# ML estimates for possibly hypothetical materials (not first-principles results)

| compound | space group | system | functional | remark | charge-state +1 formation energy (EF at the VB maximum) [eV] |
|---|---|---|---|---|---|
| Ba2TiO4 | Pnma | interstitial H, in the growth that favours it most | ML-r2SCAN with HSE06 band edges | further charges may be stable | -2.1 |
| Mg3CdTe4 | P-4m2 | Al on Mg's site, in the growth that favours it most | ML-r2SCAN+rVV10 with HSE06 band edges | further charges may be stable | -1.3 |
| Mg5Ga6O14 | Cmc21, #36 | chlorine on the oxygen site, growth conditions giving the lowest defect formation energy | ML-r2SCAN with HSE06 band edges | further charges may be stable | -2.0 |
| K3VO3S | P21/m | Ta on V's site, in the growth that favours it most | ML-r2SCAN with HSE06 band edges | further charges may be stable | -0.1 |
| Ca2BiVO6 | Cmc21, #36 | molybdenum on the vanadium site, growth conditions giving the lowest defect formation energy | ML-r2SCAN with HSE06 band edges | further charges may be stable | -1.9 |
| W7MoS16 | P-6m2, #187 | rhenium on the molybdenum site, growth conditions giving the lowest defect formation energy | ML-r2SCAN+rVV10 with HSE06 band edges | further charges may be stable | 0.0 |
| Ba2SnAs2 | P21/c, #14 | oxygen on the arsenic site, growth conditions giving the lowest defect formation energy | ML-r2SCAN+rVV10 with HSE06 band edges | further charges may be stable | 1.2 |
| Mg2TeS | I-42d, #122 | vacant tellurium site, growth conditions giving the lowest defect formation energy | ML-r2SCAN+rVV10 with HSE06 band edges | further charges may be stable | 0.2 |
| Cd4Te3S | Pmn21, #31 | fluorine on the sulfur site, growth conditions giving the lowest defect formation energy | ML-r2SCAN+rVV10 with HSE06 band edges | further charges may be stable | 0.1 |
| CsSeCN | Pnma, #62 | interstitial hydrogen, growth conditions giving the lowest defect formation energy | ML-r2SCAN+rVV10 with HSE06 band edges | further charges may be stable | -0.2 |
| Cd3ZnTe4 | I-42m, #121 | indium on the cadmium site, growth conditions giving the lowest defect formation energy | ML-r2SCAN+rVV10 with HSE06 band edges | further charges may be stable | -0.8 |
| NaSbF6 | R-3, #148 | interstitial hydrogen, growth conditions giving the lowest defect formation energy | ML-r2SCAN with HSE06 band edges | further charges may be stable | -3.6 |